LaAgSO (P21/c)
functional: ML-DFT-r2SCAN
effective mass of electrons along the crystallographic c axis: 0.5 m_e

K6HgSe4 (P63mc)
functional: ML-r2SCAN+rVV10
effective mass of electrons along the crystallographic c axis: 0.4 m_e

GaSF (R3m)
functional: ML-r2SCAN+rVV10
effective mass of electrons along the crystallographic c axis: 0.5 m_e

Li2Mg3Ge2 (R3m)
functional: ML-DFT-r2SCAN
effective mass of electrons along the crystallographic c axis: 0.4 m_e

BaLu3(PO4)3 (Imma)
functional: ML-r2SCAN+U
effective mass of electrons along the crystallographic c axis: 0.7 m_e

Cs2CaGeO4 (I-42m)
functional: ML-DFT-r2SCAN
effective mass of electrons along the crystallographic c axis: 0.4 m_e

lithium calcium orthophosphate (LiCaPO4) (Pnma)
functional: ML-DFT-r2SCAN
effective mass of electrons along the crystallographic c axis: 0.5 m_e

Mn2SnBr6 (P-31m)
functional: ML-r2SCAN+U
effective mass of electrons along the crystallographic c axis: 2.1 m_e

Sr2NaFe2AlO7 (Ima2)
functional: ML-r2SCAN+U
effective mass of electrons along the crystallographic c axis: 15 m_e

CaHgOSe (Pca21)
functional: ML-DFT-r2SCAN
effective mass of electrons along the crystallographic c axis: 0.28 m_e

strontium diarsenate (Sr2As2O7) (Amm2)
functional: ML-DFT-r2SCAN
effective mass of electrons along the crystallographic c axis: 0.5 m_e

CuAs4O3Cl (Pbcm)
functional: ML-r2SCAN+rVV10
effective mass of electrons along the crystallographic c axis: 1.0 m_e

NbO2F (Pnna)
functional: ML-DFT-r2SCAN
effective mass of electrons along the crystallographic c axis: 0.8 m_e

HGaI4 (I-4)
functional: ML-r2SCAN+rVV10
effective mass of electrons along the crystallographic c axis: 1.1 m_e

Mn2SiO3 (Cmc21)
functional: ML-DFT-r2SCAN
effective mass of electrons along the crystallographic c axis: 0.5 m_e

Sr3Cd3As3PbF5 (P-1)
functional: ML-DFT-r2SCAN
effective mass of electrons along the crystallographic c axis: 1.2 m_e